BaIn<sub>2</sub>Te<sub>4</sub> [P4/nbm]
functional: ML-r2SCAN
r2SCAN gap without the coupling: 1.20 eV

Cs<sub>4</sub>AgHg<sub>2</sub>RhS<sub>6</sub> [P-1]
functional: ML-r2SCAN
r2SCAN gap without the coupling: 1.17 eV

FrVAl<sub>2</sub>Se<sub>6</sub> [Pmn2<sub>1</sub>]
functional: ML-r2SCAN
r2SCAN gap without the coupling: 0.92 eV

Ag<sub>3</sub>GaRh<sub>2</sub>O<sub>6</sub> [C2/m]
functional: ML-r2SCAN
r2SCAN gap without the coupling: 1.04 eV

Ba<sub>8</sub>Zr<sub>3</sub>Sb<sub>4</sub>O<sub>24</sub> [Cmmm]
functional: ML-r2SCAN
r2SCAN gap without the coupling: 4.12 eV

K<sub>2</sub>LiYH<sub>6</sub> [Fm-3m]
functional: ML-r2SCAN
r2SCAN gap without the coupling: 3.12 eV

RbCaRhF6 [P312]
functional: ML-r2SCAN
r2SCAN gap without the coupling: 2.87 eV

Ba<sub>2</sub>CaH<sub>6</sub> [Pnma]
functional: ML-r2SCAN
r2SCAN gap without the coupling: 3.21 eV